Estimates, from a fitted model

For each compound: ML-estimated volume per atom [Å³ per atom]; ML-estimated Hill shear modulus [gigapascals]; ML-estimated bulk modulus [gigapascals]
PTi<sub>1.25</sub>S<sub>0.75</sub>Te<sub>3</sub> = 25.4 17.8 31.5
cesium silver oxide Cs<sub>2</sub>Ag<sub>4</sub>O<sub>3</sub> = 23.8 10.2 30.5
GeCuCl<sub>6</sub> = 26.0 6.7 11.5
BaY2SrO5 = 15.90 60 109
copper zinc fluoride CuZnF<sub>6</sub> = 11.63 26.6 32.6
Ba2SiSe2S2 = 28.2 17.6 34.7
LiAs<sub>2</sub>H<sub>5</sub>O<sub>8</sub> = 10.90 15.7 29.2
AsH<sub>10</sub>BC<sub>3</sub>F<sub>4</sub> = 10.27 4.51 9.6